{"formula": "orthorhombic VFeC₃", "sg": "Cmcm", "xc": "ML-r²SCAN", "elastic constant C66 [GPa]": 158.0}
{"formula": "tetragonal ZnCdS₂", "sg": "I-42d", "xc": "ML-r²SCAN+rVV10 and r²SCAN", "total infrared intensity [km/mol]": 1118}
{"formula": "triclinic BaTiCu₅As₃O₁₆", "sg": "P-1", "xc": "ML-HSE", "electronic polarizability αe [Å³ per formula unit]": 39.8}
{"formula": "cubic Ca₄MnOs₃", "sg": "Im-3m", "xc": "ML-r²SCAN", "density of states at the Fermi level [per eV per atom]": 0.71}
{"formula": "cubic CdCr₄S₈", "sg": "F-43m", "xc": "ML-r²SCAN", "interband imaginary permittivity ε″ at 3 eV": 6.93}
{"formula": "rhombohedral AgIr₃Te₆", "sg": "R3", "xc": "ML-r²SCAN+rVV10", "interband imaginary permittivity ε″ at 0.5 eV": 30.5}
{"formula": "orthorhombic Hf₂Al₃Si₃Ge₃", "sg": "I2₁2₁2₁", "xc": "ML-r²SCAN", "reflectance (λ = 650 nm) [%]": 57.7}
{"formula": "FeTi4Rh", "sg": "C2/m", "xc": "ML-r²SCAN", "elastic constant C33 [GPa]": 247}
{"formula": "monoclinic Cr₄Sb₂AsP", "sg": "Pm", "xc": "ML-r²SCAN", "dielectric loss factor ε″ at 633 nm wavelength": 17.2}
{"formula": "tetragonal MgSnN₂", "sg": "I-42d", "xc": "ML-r²SCAN shifted to the HSE06 gap", "ordinary-ray index of refraction at a wavelength of 589 nm": 2.48}
{"formula": "monoclinic CaLi₂TcF₈", "sg": "P2/m", "xc": "ML-r²SCAN + SOC", "linear spin-splitting coefficient of the conduction band [eV Å]": 0.0000}
{"formula": "cubic Dy₂O₃ (110) on orthorhombic BaSiO₃ (001)", "xc": "ML-r²SCAN+rVV10", "minimum distance across the interface d_min [angstrom]": 2.27}
{"formula": "rhombohedral Na₂PbSnCl₆", "sg": "R3", "xc": "ML-r²SCAN+rVV10", "energy of the next conduction band above the lowest one [eV]": 0.13}
{"formula": "orthorhombic Cu₃PdSi₄O₁₂", "sg": "Pmma", "xc": "ML-r²SCAN+U and HSE06", "sub-bandgap reflectance": 0.069}
{"formula": "trigonal Ba₇Ta₄MoO₂₀", "sg": "P3m1", "xc": "ML-r²SCAN shifted to the HSE06 gap", "birefringence value (Δn) at λ = 589 nm": 0.070}
{"formula": "trigonal KHgRhCl₆", "sg": "P312", "xc": "ML-r²SCAN+rVV10 shifted to the HSE06 gap", "direct absorption onset at α = 1 μm⁻¹ [eV]": 3.56}